Approximate values from a learned model (not first-principles results):

With ML-r2SCAN, we obtain for Y10Ge3Sb3 (P-62m, no. 189) a mean sound speed of 3.18 km/s.
Calculations on PaIn4B3 (Imm2, no. 44) with ML-r2SCAN yield a mean sound speed of 2.47 km/s.